- Cr₂SeOI₂ [#11], (001) face: ML-r2SCAN+rVV10 valence band maximum below the vacuum level 5.52 eV
- NaScO2 [P-3m1], (01-11) surface: ML-r2SCAN+rVV10 specific surface energy 1.07 J m⁻²
- KNbO₃/YLuO₃ heterojunction, pseudomorphic on SrTiO₃(001): an ML model of a dielectric-dependent hybrid + spin-orbit coupling (remark: this method failed a lab check) valence-band offset (first layer minus the second layer) -0.45 eV
- RbSb(PO4)2 [P-3]: ML-HSE06 estimated bandgap energy 5.16 eV